Estimates for ideal, clean interfaces

Crystal  Functional  Remark  Work of separation [J/m²]
MgF2(101)/Mg2Sn(111) interface  estimated r²SCAN+rVV10  -  0.56
CuAu(101)/AgCu2PS4(010) interface  estimated r²SCAN+rVV10  this method failed a lab check: work of separation  1.01
Cr(110) on N-terminated MoN(11−20)  estimated r²SCAN+rVV10  this method has passed no lab check, and failed one on pairs that react  3.36
NdPt2(111)/Ru(0001) interface  estimated r²SCAN+rVV10  -  4.01
ZrGe(001)/Pd2B(010) interface  estimated r²SCAN+rVV10  -  2.38
LaZn(100)/Pt2Ge(11-21) interface  estimated r²SCAN+rVV10  -  3.4
Sr3SnO(100)/α-W(110) interface  estimated r²SCAN+rVV10  -  2.08
YPt2(111)/CoSn2(100) interface  estimated r²SCAN+rVV10  -  2.53
Tb2O2Te(103)/BaZnF4(010) interface  estimated r²SCAN+rVV10  -  0.9
Ta2Se(001)/TiSi2(111) [Fddd] interface  estimated r²SCAN+rVV10  -  0.45
RuAl(110) on OsB2(110)  estimated r²SCAN+rVV10  this method has passed no lab check, and failed one on pairs that react  4.34
Fm-3m Ag(111) on I-42d AgInSe2(110)  estimated r²SCAN+rVV10  this method failed a lab check: work of separation  0.94